# Values estimated by a neural network for known or invented materials (not simulated directly)

Q: What does ML-r2SCAN give for As2Mg3S4Se4 (space group P-1, No. 2)?
A: The static dielectric constant κ is 8.6.

Q: What does ML-r2SCAN give for La3NOS2 (space group C2/m, No. 12)?
A: The static dielectric constant κ is 17.9.

Q: What does ML-r2SCAN give for BO7VZn3 (space group I4/mmm, No. 139)?
A: The static dielectric constant κ is 14.0.

Task: estimate the ML-r2SCAN result for BeLiPS4 (space group I-4, No. 82).
Answer: static dielectric constant κ 6.7

Task: estimate the ML-HSE06 result for Ga2O7Si2 (space group C2/c, No. 15).
Answer: static dielectric constant κ 7.3

Q: What does ML-r²SCAN+U and HSE06 give for Ti3Cd2InO9 (space group Pbca)?
A: The static dielectric constant κ is 41.2.

Task: estimate the ML-r2SCAN result for La2Lu2O4Rh2S6Sn (space group P-1, No. 2).
Answer: static dielectric constant κ 26.2

Q: What does ML-r²SCAN+U and HSE06 give for MnNO6Se2Sm (space group P-1, No. 2)?
A: The static dielectric constant κ is 8.4.